Estimated by a model fitted to DFT

argutite (germanium oxide), (Al_Ge–In_Ge) defect complex by ML-HSE06 hybrid DFT -> pairing energy (n-type limit, EF = Ec, energy cost of separating the pair) -0.41 eV
wurtzite gallium(III) nitride in P6₃mc, (Br_N–Cd_Ga) defect complex by ML-estimated HSE06 hybrid DFT -> pairing energy (Br_N²⁺ + Cd_Ga¹⁻ → (Br_N-Cd_Ga)¹⁺, energy cost of separating the pair) 1.28 eV
monoclinic zirconium oxide in P2₁/c, (F_O–Na_Zr) defect complex by estimated HSE06 hybrid DFT -> pairing energy (n-type limit, EF = Ec, energy cost of separating the pair) 1.09 eV
hexagonal boron nitride, B self-interstitial complexed with an interstitial vanadium atom by ML-HSE06 hybrid DFT -> pairing energy (p-type limit, EF = Ev, energy cost of separating the pair) -1.96 eV
α-aluminium oxide, (V_O–Beᵢ) defect complex by estimated HSE06 hybrid DFT -> pairing energy (V_O⁰ + Beᵢ⁰ → (V_O-Beᵢ)⁰, energy cost of separating the pair) 1.52 eV
C in Fd-3m, S on C's site next to interstitial Co by ML-HSE06 hybrid DFT -> pairing energy (S_C⁰ + Coᵢ¹⁻ → (S_C-Coᵢ)¹⁻, energy cost of separating the pair) 2.73 eV
InGaZnO₄ (IGZO) in P2/m, (F_O–Zr_Zn) defect complex, an ordered alloy by ML-predicted HSE06 hybrid DFT -> pairing energy (F_O¹⁺ + Zr_Zn²⁺ → (F_O-Zr_Zn)³⁺, energy cost of separating the pair) -0.69 eV
4H-silicon carbide, (Sc_Si–Oᵢ) defect complex by surrogate HSE06 hybrid DFT -> pairing energy (EF = Ev + Eg/2, energy cost of separating the pair) 0.73 eV
rutile SnO2 in P42/mnm, Mg on Sn's site next to P on Sn's site by ML-HSE06 hybrid DFT -> pairing energy (Mg_Sn¹⁻ + P_Sn¹⁺ → (Mg_Sn-P_Sn)⁰, energy cost of separating the pair) 1.11 eV
diamond cubic Si in Fd-3m, C on Si's site next to P on Si's site by ML-predicted HSE06 hybrid DFT -> pairing energy (C_Si⁰ + P_Si¹⁺ + e⁻ → (C_Si-P_Si)⁰, energy cost of separating the pair) -0.09 eV
wurtzite BeO in P63mc, Ca on Be's site next to interstitial H by ML-predicted HSE06 hybrid DFT -> pairing energy (Ca_Be⁰ + Hᵢ¹⁻ → (Ca_Be-Hᵢ)¹⁻, energy cost of separating the pair) 0.52 eV
bixbyite In2O3 in Ia-3, Na on In's site next to Ti on In's site by ML-predicted HSE06 hybrid DFT -> pairing energy (Na_In⁰ + Ti_In¹⁺ → (Na_In-Ti_In)¹⁺, energy cost of separating the pair) 0.45 eV
zinc-blende SiGe in F-43m, P on Ge's site next to interstitial Cu, an ordered alloy by estimated HSE06 hybrid DFT -> pairing energy (P_Ge¹⁺ + Cuᵢ¹⁻ → (P_Ge-Cuᵢ)⁰, energy cost of separating the pair) 0.74 eV
HfZrO₄ (HZO) in Pc, (S_O–Hᵢ) defect complex, an ordered alloy by ML-predicted HSE06 hybrid DFT -> pairing energy (S_O⁶⁺ + Hᵢ¹⁺ → (S_O-Hᵢ)⁷⁺, energy cost of separating the pair) -0.49 eV
zinc-blende GaAs in F-43m, F on As's site next to In on Ga's site by ML-HSE06 hybrid DFT -> pairing energy (EF = Ev + Eg/2, energy cost of separating the pair) 0.46 eV
hexagonal lanthanum(III) oxide in P3̄m1, (V_O–Feᵢ) defect complex by ML-predicted HSE06 hybrid DFT -> pairing energy (V_O²⁺ + Feᵢ²⁺ → (V_O-Feᵢ)⁴⁺, energy cost of separating the pair) -0.18 eV
monoclinic hafnium dioxide in P2₁/c, (N_O–V_Hf) defect complex by estimated HSE06 hybrid DFT -> pairing energy (N_O³⁺ + V_Hf⁰ → (N_O-V_Hf)³⁺, energy cost of separating the pair) 5.97 eV
ZrSiO₄ (zirconium orthosilicate) in I4₁/amd, (Sb_Zr–Hᵢ) defect complex by estimated HSE06 hybrid DFT -> pairing energy (Sb_Zr¹⁻ + Hᵢ¹⁺ → (Sb_Zr-Hᵢ)⁰, energy cost of separating the pair) 1.16 eV
zinc-blende cadmium telluride in F4̄3m, (Ag_Cd–La_Cd) defect complex by ML-predicted HSE06 hybrid DFT -> pairing energy (Ag_Cd¹⁻ + La_Cd¹⁺ → (Ag_Cd-La_Cd)⁰, energy cost of separating the pair) 0.31 eV
wurtzite AlN in P63mc, As on N's site next to C on N's site by surrogate HSE06 hybrid DFT -> pairing energy (As_N¹⁺ + C_N¹⁺ → (As_N-C_N)²⁺, energy cost of separating the pair) 1.78 eV
monoclinic gallia, Li substituting for Ga complexed with an interstitial vanadium atom by surrogate HSE06 hybrid DFT -> pairing energy (Li_Ga²⁻ + vanadiumᵢ²⁺ → (Li_Ga-vanadiumᵢ)⁰, energy cost of separating the pair) 2.56 eV
alpha-quartz silicon dioxide, (As_Si–Si_O) defect complex by ML-estimated HSE06 hybrid DFT -> pairing energy (As_Si¹⁻ + Si_O⁰ → (As_Si-Si_O)¹⁻, energy cost of separating the pair) 3.46 eV
zincite (zinc(II) oxide), (Ag_Zn–V_O) defect complex by ML-predicted HSE06 hybrid DFT -> pairing energy (Ag_Zn¹⁻ + V_O²⁺ → (Ag_Zn-V_O)¹⁺, energy cost of separating the pair) 1.71 eV
molybdenite (molybdenum(IV) sulfide) in P6₃/mmc, (Re_Mo–Crᵢ) defect complex by ML-predicted HSE06 hybrid DFT -> pairing energy (Re_Mo¹⁺ + Crᵢ²⁺ → (Re_Mo-Crᵢ)³⁺, energy cost of separating the pair) -0.85 eV